| compound | functional | remark | result |
|---|---|---|---|
| junction between β-(AlxGa1−x)2O3 (x = 0.625) and β-Ga2O3, (−201) orientation, at the in-plane lattice constant of β-Ga2O3 | an ML model of a dielectric-dependent hybrid + spin-orbit coupling | this method failed a lab check | CBO (β-Ga2O3 − β-Al1.25Ga0.75O3) -1.0 eV |
| junction between KTaxSb1−xO3 (x = 0.75) and NaTaxNb1−xO3 (x = 0.25), (001) orientation, at the in-plane lattice constant of K0.5Ag0.5NbO3 | an ML model of a dielectric-dependent hybrid + spin-orbit coupling | this method failed a lab check | CBO (NaTa0.25Nb0.75O3 − KTa0.75Sb0.25O3) -0.4 eV |
| junction between PbTiO3 and La0.5Bi0.5In0.5Lu0.5O3, (001) orientation, at the in-plane lattice constant of Sr0.5Pb0.5Sn0.75Ti0.25O3 | an ML model of a dielectric-dependent hybrid + spin-orbit coupling | this method failed a lab check | CBO (La0.5Bi0.5In0.5Lu0.5O3 − PbTiO3) 1.6 eV |
| junction between KNbO3 and PbTiO3, (001) orientation, at the in-plane lattice constant of BaSnO3 | an ML model of a dielectric-dependent hybrid + spin-orbit coupling | this method failed a lab check | CBO (PbTiO3 − KNbO3) 0.4 eV |
| junction between PbSnO3 and NaTaO3, (001) orientation, at the in-plane lattice constant of SrZr0.75Sn0.25O3 | an ML model of a dielectric-dependent hybrid + spin-orbit coupling | this method failed a lab check | CBO (NaTaO3 − PbSnO3) 0.3 eV |
| junction between KNbO3 and Ba0.5Sr0.5Hf0.25Ti0.75O3, (001) orientation, at the in-plane lattice constant of K0.5Ag0.5TaO3 | an ML model of a dielectric-dependent hybrid + spin-orbit coupling | this method failed a lab check | CBO (Ba0.5Sr0.5Hf0.25Ti0.75O3 − KNbO3) 0.6 eV |
| β-Al0.75In0.5Ga0.75O3/β-AlIn0.25Ga0.75O3 on β-Ga2O3(010) | an ML model of a dielectric-dependent hybrid + spin-orbit coupling | this method failed a lab check | CBO (β-AlIn0.25Ga0.75O3 − β-Al0.75In0.5Ga0.75O3) 0.7 eV |
| junction between NaSbO3 and PbSnO3, (001) orientation, at the in-plane lattice constant of SrHfO3 | an ML model of a dielectric-dependent hybrid + spin-orbit coupling | this method failed a lab check | CBO (PbSnO3 − NaSbO3) 1.4 eV |